At the ML-r2SCAN meta-GGA level, LaIrPdP2 in P4/nmm shows an intensity reflection coefficient at 450 nm of 37.1 %.